Values estimated by a neural network for real and hypothetical materials (not simulated directly).

ML-r2SCAN+rVV10 with HSE06 band edges gives a film of Sn(110) on ZnSe(110) (remark: this method failed a lab check) a Schottky barrier to the conduction band of 1.03 eV.